Surrogate-model predictions

Fm-3m ThP(100) on Pm-3m UO3(100) | ML-estimated r2SCAN+rVV10 (remark: this method failed a lab check: work of separation) | work of separation 2.2 J/m²